{"compound": "ordered Hf₀.₅Ti₀.₅O₂", "space_group": "Pnma", "system": "temperature: 300", "method": "ML-r2SCAN meta-GGA", "r2SCAN-BTE orientationally averaged lattice thermal conductivity at 300 K in the isotopically pure limit [W/m·K]": 5.6}
{"compound": "LaNbSn₂O₆", "space_group": "P1̄", "method": "ML-r2SCAN+rVV10", "remark": "without LO-TO splitting", "highest phonon wavenumber at q = 0 (without LO–TO splitting) [cm-1]": 783}
{"compound": "UPb₃", "space_group": "Pm3̄m", "method": "ML-DFT (PBEsol)", "shear elastic modulus [GPa]": 24.4}
{"compound": "Zn₀.₂₅Cd₀.₇₅Se/In₀.₃₇₅Al₀.₆₂₅As₀.₅₆₂₅Sb₀.₄₃₇₅ heterojunction on a (001) InP substrate", "method": "ML-HSE06 with spin–orbit coupling", "remark": "this method failed a lab check", "valence-band edge of the first layer above that of the second layer [eV]": -1.07}
{"compound": "Fe9Sn", "space_group": "C2/m", "system": "(10-1) surface", "method": "ML-r2SCAN meta-GGA", "work function Φ [eV]": 4.06}
{"compound": "largely disordered BeIr/a-ZrO₂ interface", "method": "ML-r2SCAN meta-GGA", "remark": "a learned potential made the glass", "work of separation with slabs frozen at the interface geometry [J/m^2]": 3.24}
{"compound": "NiZn on a Si (110) substrate, with Zn segregation", "method": "ML-r2SCAN meta-GGA", "interfacial energy [J/m^2]": 0.28}
{"compound": "LaCoH₆", "space_group": "R3̄m", "system": "(112̄0)-oriented surface", "method": "ML-r2SCAN meta-GGA", "surface energy per unit area [J/m^2]": 0.58}
{"compound": "RbTlPdF₄", "space_group": "Pmmm", "method": "ML-r2SCAN+rVV10", "hole effective mass [m_0]": 1.95}
{"compound": "film of Ti₅Al₂C₃ (0001) on InP (110)", "method": "ML-r2SCAN+rVV10", "remark": "this method failed a lab check", "ideal work of separation (W_sep) [J/m^2]": 3.11}
{"compound": "Ba₂₀Zn₅Mo₃W₂O₄₀", "space_group": "R3̄", "method": "ML-r2SCAN+U", "remark": "without LO-TO splitting", "highest phonon wavenumber at q = 0 (without LO–TO splitting) [cm-1]": 792}
{"compound": "CuPd (110)–α-cristobalite-structured SiO₂ (111) interface", "method": "ML-r2SCAN+rVV10 with HSE06 band edges", "Φ_Bn [eV]": 5.00}